Surrogate-model predictions

{"formula": "Nb6C5(021)/lutetium pyrosilicate (110) junction", "xc": "ML-predicted r2SCAN+rVV10", "remark": "this method failed a lab check: work of separation", "work of interfacial separation [J/m²]": 1.42}
{"formula": "Ru7B3(10-10)/Y2BiO2(101) junction", "xc": "ML-predicted r2SCAN+rVV10", "work of interfacial separation [J/m²]": 2.17}
{"formula": "PdHg(101)/nickel monosilicide (001) junction", "xc": "ML-predicted r2SCAN+rVV10", "work of interfacial separation [J/m²]": 2.47}
{"formula": "film of gold(111) on Si-terminated cobalt monosilicide (111)", "xc": "ML-predicted r2SCAN+rVV10", "remark": "this method has passed no lab check, and failed one on pairs that react", "work of separation (WoS) [J/m²]": 2.74}
{"formula": "lead(110)/titanium trialuminide (101) junction", "xc": "ML-predicted r2SCAN+rVV10", "work of interfacial separation [J/m²]": 1.84}
{"formula": "TmIn3(111)/rubidium chloride (100) junction", "xc": "ML-predicted r2SCAN+rVV10", "remark": "this method failed a lab check: work of separation", "work of interfacial separation [J/m²]": 0.36}
{"formula": "osmium(10-11)/gallium germanium telluride (0001) junction", "xc": "ML-predicted r2SCAN+rVV10", "remark": "this method failed a lab check: work of separation", "work of interfacial separation [J/m²]": 1.19}
{"formula": "film of potassium(110) on Sr-terminated strontium zirconate (010)", "xc": "ML-predicted r2SCAN+rVV10", "remark": "this method failed a lab check: a work of adhesion's change between two substrates", "work of separation (WoS) [J/m²]": 0.37}
{"formula": "trinickel phosphide (110)/SrSn(010) junction", "xc": "ML-predicted r2SCAN+rVV10", "work of interfacial separation [J/m²]": 1.41}
{"formula": "scandium dodecaboride (100)/LaRh2(100) junction", "xc": "ML-predicted r2SCAN+rVV10", "work of interfacial separation [J/m²]": 3.63}
{"formula": "CoGa(110)/strontium chloride (111) junction", "xc": "ML-predicted r2SCAN+rVV10", "remark": "this method failed a lab check: work of separation", "work of interfacial separation [J/m²]": 0.31}
{"formula": "scandium monosulfide (100)/tungsten carbide (10-11) junction", "xc": "ML-predicted r2SCAN+rVV10", "work of interfacial separation [J/m²]": 3}
{"formula": "Li(110) on O-ended PtCoO2(0001) (delafossite structure)", "xc": "ML-predicted r2SCAN+rVV10", "remark": "this method has passed no lab check, and failed one on pairs that react", "work of separation (WoS) [J/m²]": 5.16}
{"formula": "ilmenite-type calcium stannate (01-12)/VFeSb(100) junction", "xc": "ML-predicted r2SCAN+rVV10", "work of interfacial separation [J/m²]": 2.03}
{"formula": "film of osmium(0001) on Ti-terminated Ti2AlN(0001)", "xc": "ML-predicted r2SCAN+rVV10", "remark": "this method has passed no lab check, and failed one on pairs that react", "work of separation (WoS) [J/m²]": 5.99}
{"formula": "Pnma Ba3GeO(010) on Cmc21 Ge2ON2(110)", "xc": "ML-predicted r2SCAN+rVV10", "work of interfacial separation [J/m²]": 2.68}